Estimated by a model fitted to DFT

CuAu-type InGaAs2, nearest-neighbor pair of tellurium replacing an arsenic atom and a Hf_In substitution, an ordered alloy by ML-HSE06 => energy gain upon Hf_In(+1) + Te_As(+1) → Hf_In–Te_As(+2) -0.36 eV
wurtzite ZnO, interstitial Cl beside a Nb atom occupying a Zn site by ML-estimated HSE06 (remark: shallow levels aren't counted) => transition level above valence band (+3/+2) 1.37 eV
polar orthorhombic HfO2, carbon replacing an oxygen atom next to a Se_O substitution by ML-estimated HSE06 (remark: shallow levels aren't counted) => -2/-4 level relative to the VBM 6.03 eV
alpha-Al2O3, complex of iron substituting for aluminum and a Si_Al substitution by ML-estimated HSE06 => pair binding energy at total charge -3 0.35 eV
4H-SiC [P63mc], vanadium (V, which isn't a vacancy) on Si's site next to interstitial Cu by ML-HSE06 hybrid DFT => binding energy (positive if they attract) (between neutral defects) 2.05 eV
β-Ga2O3, nearest-neighbour configuration of the Be-on-Ga substitution and Mo substituting for Ga by estimated HSE06 (remark: shallow levels aren't counted) => ε(0/-1) referenced to the valence band edge 3.6 eV
Si3N4 [P63/m], Sb migration by the interstitial mechanism, β-phase, charge +3 by estimated HSE06 => migration barrier 0.37 eV
Hf0.5Zr0.5O2 in hafnia's polar orthorhombic form, with Hf and Zr in alternate (001) planes, Te_O substitutional defect and Y at a site normally held by Hf on neighbouring sites by ML-HSE06 (remark: shallow levels aren't counted) => ε(-1/-3) − E_V 5.32 eV
bulk 2H-WSe2, nearest-neighbor pair of a K atom at an interstitial site and C on the W site by ML-estimated HSE06 (remark: shallow levels aren't counted) => 0/-1 level relative to the VBM 0.54 eV
C [Fd-3m], Fe_int(+3), diamond-cubic by ML-predicted r2SCAN => hopping barrier for long-range diffusion 1.89 eV
monoclinic ZrO2, Ag-on-Zr substitution with N at an interstitial site as its nearest neighbour by surrogate HSE06 => charge-conserving binding energy for Ag_Zr(-3) + N_i(+1) → Ag_Zr–N_i(-2) 1.57 eV
diamond cubic Si [Fd-3m], Li on Si's site next to interstitial N by ML-estimated HSE06 => equilibrium binding energy at mid-gap 2.13 eV